| Crystal | Space group | Theory | Static ε$_r$ |
|---|---|---|---|
| monoclinic Ag2 Au2 B2 S7 | P2$_1$ | ML-hybrid DFT (HSE06) | 9 |
| triclinic In7 La2 S1 Sb1 Se19 Te3 | P-1 | ML-r2SCAN+rVV10 | 22 |
| monoclinic Cd1 P8 Zn3 | C2 | ML-r2SCAN and r2SCAN+rVV10 | 12 |
| rhombohedral Ge1 Hg8 O12 Pd1 | R-3c | ML-DFT (r2SCAN) | 14 |
| rhombohedral Ca1 Cr6 H12 O12 S1 | R-3 | ML-r2SCAN and r2SCAN+rVV10 | 9 |
| orthorhombic Hf1 O5 Y2 | Cmcm | ML-DFT (r2SCAN) | 12 |
| BiIn2AsS6 | Cm | ML-r2SCAN+rVV10 and HSE06 | 31 |
| rhombohedral As12 Ir1 La1 Os3 | R-3 | ML-DFT (r2SCAN) | 47 |
| monoclinic Cs1 Gd1 O12 P4 | P2$_1$/c | ML-DFT (r2SCAN) | 7 |
| Y2Ag3ScS6 | C2/m | ML-DFT (r2SCAN) | 19 |
| tetragonal AgGaSe$_2$ (AGSe) | I-42d | ML-hybrid DFT (HSE06) | 10 |
| trigonal C1 In2 N2 O2 | P-3m1 | ML-DFT (r2SCAN) | 10 |
| CoCO3F | P2/m | ML-r2SCAN+U and HSE06 | 7 |
| orthorhombic La2 S5 Zr1 | Pnma | ML-r2SCAN and r2SCAN+rVV10 | 20 |
| rhombohedral Ca1 Cu2 O6 Te1 | R3 | ML-DFT (r2SCAN) | 13 |
| cubic Co1 Ge1 Mn1 Ti1 | F-43m | ML-DFT (r2SCAN) | 58 |
| orthorhombic Lu2 O5 Ti1 | Pnma | ML-r2SCAN, with HSE06's ε∞ | 15 |
| tetragonal As10 Cd5 Ge3 Si2 | I-42d | ML-DFT (r2SCAN) | 16 |
| monoclinic O8 Sn2 Ti3 | C2/m | ML-r2SCAN and r2SCAN+rVV10 | 58 |
| hexagonal K$_2$Te$_2$ (potassium ditelluride) | P6$_3$/mmc | ML-r2SCAN and r2SCAN+rVV10 | 7 |
| orthorhombic Bi1 In1 Ra2 S5 | Cmc2$_1$ | ML-r2SCAN and r2SCAN+rVV10 | 22 |
| tetragonal Ca2 O2 Se2 Zr1 | I4/mmm | ML-r2SCAN and r2SCAN+rVV10 | 26 |
| cubic O6 Sc3 Tl1 | Ia-3 | ML-DFT (r2SCAN) | 18 |
| monoclinic N1 O1 Se2 Y3 | C2/m | ML-DFT (r2SCAN) | 15 |
| monoclinic S2 Se2 Si1 Sn1 | C2/c | ML-DFT (r2SCAN) | 9 |
| CdAl4P4S | I-4 | ML-DFT (r2SCAN) | 10 |
| CaLaAgS3 | Cmcm | ML-HSE06+D3 | 17 |
| monoclinic Ag1 Cs1 Er4 O24 Ta2 W4 | P2 | ML-PBE0 | 18 |
| monoclinic C$_4$H$_6$NiO$_6$ | P2$_1$/c | ML-HSE06+D3 | 4.2 |
| monoclinic Al1 Cu1 Hg1 Te3 | Cm | ML-r2SCAN and r2SCAN+rVV10 | 14 |
| MgTi(BO3)2 | R-3 | ML-r2SCAN+U | 13 |
| cubic Mg1 Sc2 Se8 Tm2 Zn1 | Fd-3m | ML-r2SCAN and r2SCAN+rVV10 | 15 |